Surrogate-model predictions (not first-principles results)

When Fm-3m Mg2Ge(110) on R-3m TlSbTe2(10-14) is calculated with ML-r2SCAN+rVV10 (remark: this method failed a lab check), the work per unit area to separate the interface into two free surfaces is 0.91 J m⁻².
When HfSi2(010) deposited on SrO(100) is calculated with ML-r2SCAN+rVV10 with HSE06 band edges (remark: this method failed a lab check), the ΦBn is 0.74 eV.
When Cu9Pt2Zn (P-3) is calculated with ML-r2SCAN meta-GGA, the predicted band gap Eg is 0.00 eV.
When bilayer LuI3 is calculated with ML-r2SCAN+rVV10 (remark: this method failed a lab check), the energy per unit area required to separate the layers is 0.185 J m⁻².
We ran ML-r2SCAN+rVV10 on CdP2(100) on top of TiAl(110) (remark: this method failed a lab check) and found that its work per unit area to separate the interface into two free surfaces is 1.72 J m⁻².
We ran ML-r2SCAN+rVV10 on In2Se5Ti (R-3m) and found that its predicted band gap Eg is 0.00 eV.
We ran ML-HSE06 on a learned potential's paths on Gd migration by the vacancy mechanism in Gd2SiO5 (Pnma) (charge: 2, path: the easiest) and found that its migration barrier Em is 2.58 eV.
We ran ML-DFT-LDA on Sc3AuN (Imma) and found that its modulus of elasticity in shear is 70 GPa.
When the (110) surface of MgBaSe2 (I-42d) is calculated with ML-r2SCAN meta-GGA, the ionisation energy is 5.05 eV.
We ran ML-r2SCAN+U on MnBi2RuSe2S6 (Pmm2) (remark: without LO-TO splitting) and found that its ω_max(Γ) is 358 cm⁻¹.
When the (312) surface of BaClF5 (I4/mcm) (from the bulk band edges) is calculated with ML-r2SCAN meta-GGA, the ionisation energy is 7.59 eV.
When Ge2HfO9Sr3 (P-3m1) (at 300 kelvin) is calculated with ML-r2SCAN meta-GGA, the lattice thermal conductivity without isotope scattering is 6.5 W/m·K.